crystal, space group, method, remark, top optical phonon [cm⁻¹]
Ca2GaN2I, No. 62, ML-r²SCAN, without LO-TO splitting, 698
Ti6PdAs2, No. 189, ML-r²SCAN, without LO-TO splitting, 312
Cd3In6Si3As8P4, No. 82, ML-r²SCAN+rVV10, without LO-TO splitting, 439
Cu2Si3HgAs4Se11S3, No. 8, ML-r²SCAN, without LO-TO splitting, 510
Be2ZrSnO6, No. 146, ML-r²SCAN, without LO-TO splitting, 866
Na2HfTeO6, No. 148, ML-r²SCAN, without LO-TO splitting, 830
Cs6Y3Sn3Bi12P14, No. 150, ML-r²SCAN, without LO-TO splitting, 352
YCuLa4S8, No. 160, ML-r²SCAN, without LO-TO splitting, 325
CsSmSiSe4, No. 19, ML-r²SCAN+rVV10, without LO-TO splitting, 453
MnSiMoCl6F3, Pbam, ML-r²SCAN+U, without LO-TO splitting, 738
La3Sc2Mg3, No. 71, ML-r²SCAN, without LO-TO splitting, 227
Ac2Be2O5, No. 15, ML-r²SCAN, without LO-TO splitting, 829
MgIn2Sb4Rh2Au2, No. 194, ML-r²SCAN, without LO-TO splitting, 231
Zn2VO(PO4)2, No. 108, ML-r²SCAN+U, without LO-TO splitting, 1253
BaZnBe2(AsO3)2F2, No. 147, ML-r²SCAN, without LO-TO splitting, 970
Ba2FeRuO6, No. 225, ML-r²SCAN+U, without LO-TO splitting, 711